Calculated results with some random noise added

Q: What does approximate HSE06 hybrid DFT give for a H–Zn defect pair (Hᵢ–Zn_Si) in Si (elemental silicon)?
A: The binding energy Eb (Zn_Si[2-] + Hᵢ[+] ⇌ (Zn_Si–Hᵢ)[-], positive if bound) is 1.95 eV.

Q: What does approximate HSE06 hybrid DFT give for La on Hf's site next to Zr on Hf's site in monoclinic HfO2 (P21/c)?
A: The binding energy Eb (EF at the CBM, positive if bound) is -0.33 eV.

Q: What does approximate HSE06 hybrid DFT give for a vacancy–Y defect pair (V_F–Y_Ca) in fluorite calcium difluoride?
A: The binding energy Eb (Y_Ca[+] + V_F[+] ⇌ (Y_Ca–V_F)[2+], positive if bound) is -0.92 eV.

Q: What does approximate r2SCAN meta-GGA give for W migration by the interstitial mechanism in ZrO2 (P21/c) (monoclinic, charge +2)?
A: The Em along [1 0 1] is 2.77 eV.

Q: What does approximate HSE06 hybrid DFT give for a vacancy–N defect pair (V_B–N_B) in hexagonal boron nitride?
A: The acceptor ionization energy (0/-) is 3.33 eV.

Q: What does approximate HSE06 hybrid DFT give for a Ge–Al defect pair (Ge_Ga–Al_Ga) in GaN (gallium(III) nitride)?
A: The binding energy Eb (neutral pair from neutral constituents, positive if bound) is 0.43 eV.

Task: estimate the approximate r2SCAN meta-GGA result for interstitial F diffusion in rutile stannic oxide (charge state +1).
Answer: Em along [1 1 0] 1.1 eV

Task: estimate the approximate HSE06 hybrid DFT result for a Si–Si defect pair (Si_Al–Si_Al) in AlAs (aluminium arsenide).
Answer: binding energy Eb (Si_Al[+] + Si_Al[+] + 2 e⁻ ⇌ (Si_Al–Si_Al)[0], positive if bound) 0.29 eV